Machine-learning estimates for real and hypothetical materials (not simulated directly).

the Ga (010)/W-terminated CuAl2-type W2B (001) interface was studied in ML-r²SCAN+rVV10 (remark: this method failed a lab check), where its ideal work of separation (W_sep) equals 3.7 J/m2.

MnAl2Sn in Pmm2 was studied in ML-DFT (r2SCAN), where its estimated E_gap equals 0.0 eV.

Within ML-DFT (r2SCAN), Zr3NbPd2 in P4/mmm is found to have an estimated E_gap of 0.0 eV.

Within ML-r²SCAN+rVV10, non-crystalline Zr-Al-La-O (cation ratio Zr:Al:La = 54:35:11) (remark: a learned potential made the glass) is found to have a ρ of 4.9 g/cc.

Within ML-r²SCAN+rVV10, a thortveitite-type In2Si2O7 (110)/tetragonal InPS4 (100) junction (remark: this method failed a lab check) is found to have a separation work of 0.4 J/m2.

Within an ML model of a calculation of effective masses (r²SCAN on HSE06's structure, without spin-orbit coupling), Rb5PaO5 in C2/c is found to have an avg. m_h* of 5 m₀.

The (001) surface of BaSrCrF7 in P2/c was studied in ML-DFT (r2SCAN), where its ionisation energy equals 5.3 eV.

a TaN (10-11) [P-6m2]/InSe (0001) [P-6m2] junction was studied in ML-r²SCAN+rVV10 (remark: this method failed a lab check), where its separation work equals 2.1 J/m2.

Within ML-DFT (r2SCAN), Na5InSe4 in P21/m is found to have an electronic part of the relative permittivity at the r²SCAN level of 4.3.

LaAgSn in P63mc was studied in ML-DFT (PBEsol), where its intrinsic resistivity at 300 K equals 51 micro-ohm cm.

Within ML-PBEsol + spin-orbit coupling, HfGa3C4 in Pm-3m is found to have an intrinsic resistivity at 300 K of 21 micro-ohm cm.

GaN covered by a-Lu0.6Mg0.4S0.79N0.34 was studied in ML-r²SCAN with hybrid band edges (remark: a learned potential made the glass; this method failed a lab check), where its conduction band discontinuity (Lu0.6Mg0.4S0.79N0.34 relative to GaN) equals 0.8 eV.

Within ML-r²SCAN with HSE06 band edges, a S dopant on a F site (S_{F}) in K2GeF6 in P-3m1 (in the growth that favours it most) (remark: further charges may be stable) is found to have a defect formation energy E^f for a mid-gap Fermi level of 2.4 eV.

Within ML-DFT (r2SCAN), RbNi2(10-10) in P63/mmc is found to have a surface formation energy of 0.3 J/m2.

CuZnVO4 in Imma was studied in ML-r²SCAN+U, where its formation enthalpy equals -1.8 eV per atom.

Within ML-HSE06 + spin-orbit coupling, the Al0.75Ga0.25As–Al0.375Ga0.625As heterointerface, coherently strained to (001)-oriented InAs (remark: this method failed a lab check) is found to have a CBO (Al0.375Ga0.625As relative to Al0.75Ga0.25As) of -0.2 eV.